Surrogate-model predictions

| Compound | Method | Remark | Result |
|---|---|---|---|
| trigonal MgAl2C2(0001) covered by cubic YPt3(111) | ML-predicted r²SCAN+rVV10 | this method failed a lab check: work of separation | work of separation (WoS) 2.4 J m⁻² |
| P21/m ZrTe3(001) on C2/m NbAs2(20-1) | ML-predicted r²SCAN+rVV10 | - | work of separation (WoS) 0.5 J m⁻² |
| tetragonal MnO2(101) covered by rhombohedral RbDyO2(10-11) | ML-predicted r²SCAN+rVV10 | - | work of separation (WoS) 1.4 J m⁻² |
| cubic BN(111)A covered by cubic TbHg(111) | ML-predicted r²SCAN+rVV10 | this method failed a lab check: work of separation | work of separation (WoS) 3.4 J m⁻² |
| Ru(0001) deposited on ZrN(110) | ML-predicted r²SCAN+rVV10 | this method has passed no lab check, and failed one on pairs that react | interfacial cleavage energy 3.9 J m⁻² |
| tetragonal FeGa3(001) covered by tetragonal Cu2HgSiTe4(001) | ML-predicted r²SCAN+rVV10 | - | work of separation (WoS) 1.2 J m⁻² |
| hexagonal ThNi2(10-10) covered by tetragonal Pd4Se(001) | ML-predicted r²SCAN+rVV10 | - | work of separation (WoS) 4 J m⁻² |
| Pnma Ir3Si4(100) on Pnma GeS(100) | ML-predicted r²SCAN+rVV10 | this method failed a lab check: work of separation | work of separation (WoS) 1.5 J m⁻² |
| rhombohedral TlBiTe2(0001) covered by cubic HfC(100) | ML-predicted r²SCAN+rVV10 | this method failed a lab check: work of separation | work of separation (WoS) 0.5 J m⁻² |
| Be(0001) on WSi-ended W5Si3(110) (W5Si3 structure) | ML-predicted r²SCAN+rVV10 | this method has passed no lab check, and failed one on pairs that react | interfacial cleavage energy 4.2 J m⁻² |
| hexagonal PbI2(0001) [4H polytype] covered by orthorhombic SrBi2Ta2O9(100) | ML-predicted r²SCAN+rVV10 | - | work of separation (WoS) 0.3 J m⁻² |
| rhombohedral LaAlO3(11-20) covered by cubic TaIr3(110) | ML-predicted r²SCAN+rVV10 | this method failed a lab check: work of separation | work of separation (WoS) 2.3 J m⁻² |
| cubic Li2Se(111) covered by tetragonal Ti5Te4(110) | ML-predicted r²SCAN+rVV10 | this method failed a lab check: work of separation | work of separation (WoS) 0.4 J m⁻² |
| monoclinic HgCdO2(11-1) covered by monoclinic Nb2Se(001) | ML-predicted r²SCAN+rVV10 | this method failed a lab check: work of separation | work of separation (WoS) 1.2 J m⁻² |
| cubic TbZn(100) covered by hexagonal CoSn(20-21) | ML-predicted r²SCAN+rVV10 | - | work of separation (WoS) 2.9 J m⁻² |
| Pbam Ru5Si3(010) on R-3c LaAlO3(01-12) | ML-predicted r²SCAN+rVV10 | this method failed a lab check: work of separation | work of separation (WoS) 1.5 J m⁻² |
| cubic CuCl(110) covered by cubic Rh(110) | ML-predicted r²SCAN+rVV10 | this method failed a lab check: work of separation | work of separation (WoS) 1.9 J m⁻² |
| cubic CuCl(110) covered by orthorhombic HfSi(110) | ML-predicted r²SCAN+rVV10 | this method failed a lab check: work of separation | work of separation (WoS) 1.9 J m⁻² |
| cubic PtIn2(111) covered by TaN(10-11) (P-6m2) | ML-predicted r²SCAN+rVV10 | - | work of separation (WoS) 3 J m⁻² |
| cubic Au(111) covered by cubic FeCo(110) | ML-predicted r²SCAN+rVV10 | - | work of separation (WoS) 3.3 J m⁻² |
| rhombohedral RbYS2(11-20) covered by hexagonal Be(0001) | ML-predicted r²SCAN+rVV10 | this method failed a lab check: work of separation | work of separation (WoS) 0.7 J m⁻² |
| tetragonal Cu2ZnGeTe4(100) covered by cubic SrSe(100) | ML-predicted r²SCAN+rVV10 | - | work of separation (WoS) 0.3 J m⁻² |
| cubic LaZn(100) covered by cubic ScAl3(110) | ML-predicted r²SCAN+rVV10 | - | work of separation (WoS) 2.4 J m⁻² |
| hexagonal TaB2(0001) covered by rhombohedral Ti2O3(0001) | ML-predicted r²SCAN+rVV10 | - | work of separation (WoS) 3.1 J m⁻² |